Estimates, from a fitted model

Students should remember that Bi<sub>0.9306</sub>Sb<sub>0.0594</sub>Pb<sub>0.02</sub>Te has an ML-estimated Debye temperature of 198 K.

Students should remember that As<sub>0.8</sub>P<sub>0.2</sub> has an ML-estimated Debye temperature of 270 K.

Students should remember that Mn(AuF4)F has an ML-estimated Debye temperature of 180 K.